Surrogate-model predictions

Ti<sub>3</sub>AlC(110)/LiZn(100) interface by ML-predicted r²SCAN+rVV10 => work of separation (WoS) 2.81 J m-2
P-421c Pd4S(001) on Fm-3m PbTe(100) by ML-predicted r²SCAN+rVV10 (remark: this method failed a lab check: work of separation) => work of separation (WoS) 1.94 J m-2
Nb<sub>4</sub>O<sub>5</sub>(201)/SnSe<sub>2</sub>(0001) interface by ML-predicted r²SCAN+rVV10 (remark: this method failed a lab check: work of separation) => work of separation (WoS) 1.58 J m-2
Pt<sub>2</sub>B(0001)/Bi<sub>2</sub>Ir<sub>2</sub>O<sub>7</sub>(100) interface by ML-predicted r²SCAN+rVV10 => work of separation (WoS) 1.55 J m-2
NbRuSb(110)/BaZrN<sub>2</sub>(001) interface by ML-predicted r²SCAN+rVV10 => work of separation (WoS) 1.3 J m-2
Rb<sub>2</sub>TeCl<sub>6</sub>(110)/Sr<sub>3</sub>SiO(100) interface by ML-predicted r²SCAN+rVV10 => work of separation (WoS) 1.41 J m-2
Fm-3m Rh(111) on P-3m1 CaZn2As2(0001) by ML-predicted r²SCAN+rVV10 (remark: this method failed a lab check: work of separation) => work of separation (WoS) 2.34 J m-2
Sr<sub>3</sub>SiO(010)/BaS<sub>3</sub>(001) interface by ML-predicted r²SCAN+rVV10 => work of separation (WoS) 1.74 J m-2
V<sub>6</sub>Si<sub>5</sub>(010)/SiO<sub>2</sub>(001) [P4<sub>1</sub>2<sub>1</sub>2] interface by ML-predicted r²SCAN+rVV10 (remark: this method failed a lab check: work of separation) => work of separation (WoS) 2.31 J m-2
Ni<sub>2</sub>Ge(001)/FeP<sub>2</sub>(010) interface by ML-predicted r²SCAN+rVV10 (remark: this method failed a lab check: work of separation) => work of separation (WoS) 3.38 J m-2
Cd(0001)/Pd(100) interface by ML-predicted r²SCAN+rVV10 => work of separation (WoS) 3.15 J m-2
Ir(100)/W<sub>5</sub>Si<sub>3</sub>(100) interface by ML-predicted r²SCAN+rVV10 => work of separation (WoS) 4.29 J m-2